Cs2Be2S3 (C2/c) by ML-r2SCAN + spin-orbit coupling → spin splitting ΔEVB 0.0 meV
Na2PbF6 (P-31m) by ML-r2SCAN + spin-orbit coupling → spin splitting ΔEVB 0.0 meV
KTlHPO3 (C2) by ML-r2SCAN + spin-orbit coupling → spin splitting ΔEVB 2.9 meV
C12H10Br4O3 (P-1) by ML-r2SCAN + spin-orbit coupling → spin splitting ΔEVB 0.0 meV